hexagonal Bi₅MgIr₃(303̄4) surface (P6₃/mcm) was studied in ML-r2SCAN+rVV10, where its E_vac − E_F equals 4.1 eV.
Within ML-r2SCAN+rVV10, tetragonal CaGe₃(100) surface (I4/mmm) is found to have an E_vac − E_F of 3.8 eV.
Within ML-r²SCAN, the (001) surface of Ca2Ni4SiP3 (P4mm) is found to have an E_vac − E_F of 2.2 eV.
hexagonal AlY₄Te₃(112̄2) surface (P6₃/mmc) was studied in ML-r²SCAN, where its E_vac − E_F equals 3.2 eV.
Within ML-r2SCAN+rVV10, the (121) surface of La5PtBi2 (Pnma) is found to have an E_vac − E_F of 3.0 eV.
Within ML-r²SCAN, orthorhombic Nb₂Si(011) surface (Fddd) is found to have an E_vac − E_F of 3.9 eV.
tetragonal Sc₄Ge₂N(100) surface (I4/mmm) was studied in ML-r²SCAN, where its E_vac − E_F equals 3.3 eV.
orthorhombic MnHf₁₅B₁₆(110) surface (Immm) was studied in ML-r²SCAN, where its E_vac − E_F equals 4.0 eV.